Surrogate-model predictions for known or invented materials (not first-principles results):

| Compound | Space group | Method | Estimated least direct gap [eV] |
|---|---|---|---|
| rhombohedral BaSrAlTaO6 | #146 | ML-r²SCAN | 4.26 |